Hf7CO16 (P-1) | ML-r²SCAN | electron effective mass: 3 m_e
Ba$_4$CoAg$_4$Rh$_3$F$_{24}$ (#4) | ML-r²SCAN | electron effective mass: 28 m_e
Lu3ScO6 (Cmc21) | ML-r²SCAN | electron effective mass: 3 m_e
CuSnFeF$_6$ (#11) | ML-r²SCAN+U | electron effective mass: 3 m_e